Estimated by a model fitted to DFT

Formula; Functional; Remark; Result
film of Cu(100) (Fm-3m) on SiS2(010) (Ibam); ML-predicted r2SCAN+rVV10; this method failed a lab check: work of separation; work per unit area to separate the interface into two free surfaces 0.5 J/m2
film of Gd3BiO3(20-1) (C2/m) on PbTiO3(100) (P4mm); ML-predicted r2SCAN+rVV10; -; work per unit area to separate the interface into two free surfaces 1.7 J/m2
Fm-3m TiC(100) on Fm-3m Rh2P(110); ML-predicted r2SCAN+rVV10; -; work per unit area to separate the interface into two free surfaces 2.7 J/m2
Pt(001)/ZnWO4(010) (wolframite type); ML-predicted r2SCAN+rVV10; this method failed a lab check: a work of adhesion's change between two substrates; reversible work per unit area to separate the interface into two free surfaces 0.9 J/m2
film of PtAs2(110) (Pa-3) on Zn2SnO4(010) (Imma) [spinel (110)]; ML-predicted r2SCAN+rVV10; -; work per unit area to separate the interface into two free surfaces 2 J/m2
film of ZrSi2(021) (Cmcm) on HfIr3(110) (Pm-3m); ML-predicted r2SCAN+rVV10; -; work per unit area to separate the interface into two free surfaces 5.3 J/m2
Au(001)/N-terminated Ti3AlN(001) (antiperovskite type); ML-predicted r2SCAN+rVV10; this method has passed no lab check, and failed one on pairs that react; reversible work per unit area to separate the interface into two free surfaces 2.7 J/m2
film of Sm(0001) (P6_3/mmc) on Cs2SnCl6(100) (Fm-3m); ML-predicted r2SCAN+rVV10; this method failed a lab check: work of separation; work per unit area to separate the interface into two free surfaces 0.4 J/m2
Sr(111)/MoN(0001) (δ-MoN type); ML-predicted r2SCAN+rVV10; this method has passed no lab check, and failed one on pairs that react; reversible work per unit area to separate the interface into two free surfaces 2.8 J/m2
Fm-3m TaN(100) on Pm-3m FeRh(110); ML-predicted r2SCAN+rVV10; -; work per unit area to separate the interface into two free surfaces 2.5 J/m2
film of CuAl2(110) (I4/mcm) on NbB2(0001) (P6/mmm); ML-predicted r2SCAN+rVV10; -; work per unit area to separate the interface into two free surfaces 4.1 J/m2
film of Sb(0001) (R-3m) on Pd2Si(11-21) (P-62m); ML-predicted r2SCAN+rVV10; -; work per unit area to separate the interface into two free surfaces 1 J/m2
Rh(111)/W5Si3(101) (W5Si3 type); ML-predicted r2SCAN+rVV10; this method has passed no lab check, and failed one on pairs that react; reversible work per unit area to separate the interface into two free surfaces 5.4 J/m2
Ca(111) on HfO2(110) (polar orthorhombic hafnia structure); ML-predicted r2SCAN+rVV10; this method failed a lab check: a work of adhesion's change between two substrates; reversible work per unit area to separate the interface into two free surfaces 1.7 J/m2
film of Ba4As2O(001) (I4/mmm) on TcP3(100) (Pnma); ML-predicted r2SCAN+rVV10; -; work per unit area to separate the interface into two free surfaces 0.9 J/m2
film of PdTe(10-10) (P6_3/mmc) on CaSe(100) (Fm-3m); ML-predicted r2SCAN+rVV10; this method failed a lab check: work of separation; work per unit area to separate the interface into two free surfaces 0.4 J/m2